ML-r²SCAN+rVV10 with HSE06 band edges gives the point defect Va_Ag in Ag3TaSe4 (space group Pmn2_1, orthorhombic) (in the growth that favours it most) (remark: further charges may be stable) an energy of defect formation with the Fermi level at the gap centre of -0.1 eV.
ML-r2SCAN meta-GGA predicts that Ga2SiS (space group I-42d) (at 300 K) has a κL (isotopically pure) of 13 W m⁻¹ K⁻¹.